Rough figures, taken from calculations and perturbed at random

At the approximate r²SCAN level, interstitial H diffusion in scandium(III) oxide (space group No. 206) (bixbyite, q = +1) shows a migration barrier in all three dimensions of 1.1 eV.
According to approximate HSE, the vacancy-B pair (V_Ge–B_Ge) in diamond-cubic germanium has a transition level ε(-2/-3) measured from the VBM of 0.52 eV.
According to approximate HSE, the Ta-Sc pair (Ta_Hf–Sc_Hf) in ordered Hf0.5Zr0.5O2 (space group No. 7) (ordered arrangement of the alloy atoms) (remark: the host may rearrange around Sc_Hf(+1)) has a pair binding energy (energy cost of separating the pair) for Fermi level at the host's own trapped hole's level of 0.01 eV.
At the approximate HSE level, the vacancy-Ga pair (V_Si–Ga_Si) in 4H-carborundum (remark: Ga_Si–v_Si(0) can rearrange into a lower defect; Ga_Si–v_Si(-1) can rearrange into a lower defect; Ga_Si–v_Si can rearrange into a lower defect) shows a transition level ε(0/-1) measured down from the CBM of 2.32 eV.